Formula; Space group; Case; Theory; Result
RbNa3W4O14; P2/c, monoclinic; 300 K; ML-r²SCAN; monoisotopic lattice thermal conductivity 1.15 W/(m K)
Ti16NiMo2P2Ru17; C2/m, monoclinic; -; ML-r²SCAN; elastic shear modulus 118 GPa